# Machine-learning estimates for materials that may not exist (not calculations)

Q: What does ML-r2SCAN meta-GGA give for the Ga–In antisite pair in ordered In₀.₅Ga₁.₅O₃ [P-1, No. 2] (charge: 0)?
A: The energy cost of swapping two nearby atoms is 0.10 eV.

Q: What does ML-r2SCAN meta-GGA give for Ti₈Zn₃In₄Hg intermetallic [I4/mmm, No. 139]?
A: The free-carrier plasma frequency is 2.95 eV.

Task: estimate the ML-r2SCAN meta-GGA result for ordered Ti₀.₅Hf₂.₅C₂ [C2/m, No. 12].
Answer: elastic shear modulus 104 GPa

Q: What does ML-r2SCAN+rVV10 with HSE06 band edges give for 1L ZrNCl in contact with In (001) (remark: this method failed a lab check)?
A: The n-type barrier height is 0.18 eV.

Q: What does ML-r2SCAN+U and HSE06 give for rubidium calcium nickel fluoride (Rb₄CaNi₃F₁₂) [R-3m, No. 166]?
A: The static relative permittivity is 6.19.

Task: estimate the ML-r2SCAN meta-GGA result for Y6P2SeS3 [C2].
Answer: free-carrier plasma frequency 4.29 eV

Q: What does ML-HSEsol give for Ca2SiSe4 [Pnma]?
A: The electronic contribution to the dielectric constant is 4.56.

Q: What does ML-r2SCAN with HSE06's shift give for melt-quenched amorphous SiO₂/Ga₂O₃-doped HfO₂ (5.2 mol% SiO₂ and 3.6 mol% Ga₂O₃) (remark: a learned potential made the glass; this method failed a lab check)?
A: The estimated Tauc gap is 5.48 eV.

Task: estimate the ML-r2SCAN meta-GGA result for melt-quenched amorphous WO₃-GeO₂ (38 mol% GeO₂, balance WO₃) (remark: a learned potential made the glass).
Answer: low-frequency dielectric constant 8.3

Q: What does ML-r2SCAN meta-GGA give for the (02-21) surface plane of titanium bismuth carbide (Ti₄BiC₃) [R-3m, No. 166]?
A: The WF is 3.83 eV.

Q: What does ML-r2SCAN meta-GGA give for NaTbSi₂O₆ [P2₁/c, No. 14]?
A: The enthalpy of formation is -3.20 eV/atom.

Task: estimate the ML-r2SCAN meta-GGA result for TiVPd3 [Cmcm].
Answer: free-carrier plasma frequency 2.40 eV

Task: estimate the ML-HSE06 with spin–orbit coupling result for the InAlN (12.5% In)/AlGaN (50% Al) heterojunction (substrate: Al₀.₃₅Ga₀.₆₅N(10−10)) (remark: this method failed a lab check).
Answer: valence band offset of In₀.₁₂₅Al₀.₈₇₅N with respect to Al₀.₅Ga₀.₅N -0.13 eV

Task: estimate the ML-r2SCAN+rVV10 result for Pnna BiNbO4(100) on R-3m MgCN2(11-20) (remark: this method failed a lab check).
Answer: work of separation 0.93 J/m²

Q: What does ML-r2SCAN+rVV10 with HSE06 band edges give for an Ag (111)/Li₂O (111) stack?
A: The n-type barrier height is 5.06 eV.

Q: What does ML-r2SCAN+U give for MnHPO3·H2O [Cc]?
A: The mh is 16.5 m0.

Q: What does ML-r2SCAN+rVV10 with HSE06 band edges give for a film of tetragonal ZnIn₂Se₄ (100) on tetragonal Cu₂WS₄ (001)?
A: The valence band offset of ZnIn₂Se₄ with respect to Cu₂WS₄ is -0.39 eV.

Task: estimate the ML-r2SCAN meta-GGA result for the Te₇Sn₁₂Ga(11-20) surface [R3m, No. 160].
Answer: WF 4.30 eV

Task: estimate the ML-r2SCAN meta-GGA result for Y₂Fe₉Hg intermetallic [Immm, No. 71].
Answer: enthalpy of formation 0.02 eV/atom

Task: estimate the ML-r2SCAN+rVV10 result for Cmmm Ta5B6(111) on I-4 ZnAl2Te4(001), fit 2 (remark: this method failed a lab check).
Answer: work of separation 1.60 J/m²

Q: What does ML-r2SCAN with HSE06 band edges give for an indium vacancy defect in indium(III) antimonide [F-43m, No. 216] (remark: further charges may be stable)?
A: The acceptor ionization energy (0/1-) is 0.11 eV.

Task: estimate the ML-r2SCAN+rVV10 result for monolayer Sb2Te3 on Cr(110).
Answer: Wad (unrelaxed) 3.34 J/m²

Q: What does an ML model of a dielectric-dependent hybrid with spin–orbit coupling give for the NaTaO₃/Ba₀.₅Ca₀.₅Zr₀.₂₅Hf₀.₇₅O₃ heterojunction (substrate: Sr₀.₅Pb₀.₅Hf₀.₂₅Ti₀.₇₅O₃(001)) (remark: this method failed a lab check)?
A: The conduction band offset of Ba₀.₅Ca₀.₅Zr₀.₂₅Hf₀.₇₅O₃ with respect to NaTaO₃ is 1.48 eV.

Q: What does ML-r2SCAN+rVV10 give for Sr₂TiSiO₆ [P2₁/c, No. 14]?
A: The enthalpy of formation is -3.37 eV/atom.

Task: estimate the ML-r2SCAN+rVV10 result for Mn3Se2S [Pmmn] (at 300 K).
Answer: kL (no isotope scattering) 3.23 W/m·K

Task: estimate the ML-r2SCAN+rVV10 result for melt-quenched amorphous Si₀.₇₂Ba₀.₂₈O₁.₁₇N₀.₃₇ (remark: a learned potential made the glass).
Answer: density ρ 3.60 g/cc

Task: estimate the ML-r2SCAN meta-GGA result for the (10-13) surface of LaHf2C3 [P-3m1].
Answer: WF 2.88 eV

Task: estimate the ML-r2SCAN with HSE06 band edges result for erbium incorporated on the lithium sublattice in β-LiAsSe₂ (remark: further charges may be stable; 4f levels left out).
Answer: (1+/0) thermodynamic transition level above the valence band edge 1.27 eV

Q: What does ML-r2SCAN meta-GGA give for the (0001) surface plane of Np₂Pt intermetallic [P6₃/mmc, No. 194]?
A: The WF is 3.06 eV.

Q: What does ML-r2SCAN meta-GGA give for Ru-doped Ni at 450 K?
A: The ΔG_seg at grain boundaries is -0.23 eV.

Q: What does ML-r2SCAN+rVV10 give for 1L PdSe₂ in contact with TiTe₂?
A: The Wad (unrelaxed) is 0.27 J/m².

Task: estimate the ML-r2SCAN with HSE06's shift result for melt-quenched amorphous Ga₀.₆₃In₀.₂₁Sn₀.₁₆O₁.₅₈ (remark: a learned potential made the glass; this method failed a lab check).
Answer: estimated Tauc gap 2.69 eV